| Crystal | Space group | Method | Remark | Estimated least direct gap [eV] |
|---|---|---|---|---|
| K2Li2CeO4 | C2/m, #12 | ML-HSE06 hybrid DFT | - | 4.4 |
| Ca2CdTeO6 | P21/c | ML-HSE06 hybrid DFT | - | 4.1 |
| Si16H10N4O4 | P-1 | ML-r2SCAN+rVV10 | - | 1.8 |
| ZnBe3Se4 | I-42m, #121 | ML-HSE06 hybrid DFT | - | 3.7 |
| Li2Ga2Te3O | C2, #5 | ML-r2SCAN+rVV10 | - | 2.1 |
| C13H12FNO4 | P-1, #2 | ML-HSE06 hybrid DFT | - | 3.5 |
| Ca2Nd4V3Co4O18 | I4/mmm, #139 | ML-r2SCAN+U | 4f levels left out | 0.7 |
| ordered ZnTe0.25Se0.5S0.25 | I-42m, #121 | ML-GW (G0W0@r2SCAN) | - | 2.7 |
| CsCoScSe3 | Cmcm, #63 | ML-r2SCAN+rVV10 | - | 1.0 |
| SrMg2MoN4 | P41212, #92 | ML-r2SCAN meta-GGA | - | 2.7 |
| FeGeSiO5 | P1, #1 | ML-r2SCAN meta-GGA | - | 1.3 |
| La3Gd3Nb2Se3O11 | C2/m, #12 | ML-r2SCAN meta-GGA | - | 1.7 |
| Rb2CuMnF6 | Fm-3m, #225 | ML-r2SCAN meta-GGA | - | 0.4 |
| SiHBr | P21/m, #11 | ML-HSE06 hybrid DFT | - | 3.0 |
| Sn5Hf3Ti2O15 | Cm | ML-HSE06 hybrid DFT | - | 2.9 |
| AsOF | P42/m, #84 | ML-r2SCAN meta-GGA | - | 4.7 |
| Sr2HO2F | P-4m2, #115 | ML-r2SCAN meta-GGA | - | 4.1 |
| SrCaZnO3 | Imm2, #44 | ML-HSE06 hybrid DFT | - | 3.9 |
| BaMg3Be2WN6 | P21, #4 | ML-r2SCANh | - | 4.0 |
| BaCoPaO6 | P312, #149 | ML-r2SCAN+U | - | 1.0 |
| U2MnZn2O9 | P-1, #2 | ML-r2SCAN+U | - | 1.3 |
| Rb3Bi2AmO6 | C2/m | ML-r2SCAN+rVV10 | - | 0.6 |
| Zn4TeSe2O | I-42m, #121 | ML-r2SCAN meta-GGA | - | 1.1 |
| CrSb11H9F27 | P321 | ML-DFT (PBEsol) | - | 2.3 |